Rough figures, taken from calculations and perturbed at random

1. HfZrO4 [Pc], W on Hf's site next to interstitial O, an ordered alloy: approximate HSE06 binding energy of the 0 complex 1.03 eV
2. wurtzite GaN [P63mc], Be at a site normally held by Ga as a nearest neighbour of Fe occupying one Ga site: approximate HSE06 reaction energy gain for Be_Ga(0) + Fe_Ga(0) + h⁺ → Be_Ga–Fe_Ga(+1) 0.33 eV
3. β-Si3N4 [P63/m], Ge_Si-Mg_Si pair: approximate HSE06 (remark: the host may rearrange around Ge_Si–Mg_Si(+1)) binding energy of the +1 complex 0.24 eV
4. monoclinic Ga2O3, Ge at a site normally held by Ga immediately neighbouring one C atom in place of a host O atom: approximate HSE06 fixed-charge binding energy (q = +1) 0.6 eV
5. c-In2O3, Mo occupying one In site and the In vacancy on neighbouring sites: approximate HSE06 binding energy associated with Mo_In(+1) + v_In(-1) → Mo_In–v_In(0) 4.04 eV
6. 4H-SiC, complex of substitutional S on the C site and substitutional vanadium on the Si site: approximate HSE association energy for (S_{C}–vanadium_{Si})[+] formed from S_{C}[2+] + vanadium_{Si}[-] (isolated defects minus complex) 1.77 eV
7. wurtzite ZnO [P63mc], nearest-neighbor pair of a vacant Zn site and Mg replacing a Zn atom: approximate HSE06 binding energy with pair and constituents neutral -0.12 eV
8. α-Al2O3, substitutional Mg on the Al site directly beside Zn at a site normally held by Al: approximate HSE06 pair binding energy at total charge 0 0.7 eV
9. diamond cubic Si [Fd-3m], extra F atom between lattice sites adjacent to an interstitial F atom: approximate HSE06 reaction energy gain for F_i(-1) + F_i(+1) → F_i–F_i(0) 1 eV
10. α-quartz SiO2, N on O's site next to Sn on Si's site: approximate HSE06 neutral complex dissociation energy 0.16 eV
11. molybdenite (MoS2) [P63/mmc], F_S-N_S complex: approximate HSE06 binding energy (positive if they attract) (Fermi level at the valence band's top) 1.05 eV
12. 2H-WSe2, V_W-V_W pair: approximate HSE06 binding energy (positive if they attract) (v_W(-1) + v_W(-1) → v_W–v_W(-2)) 1.67 eV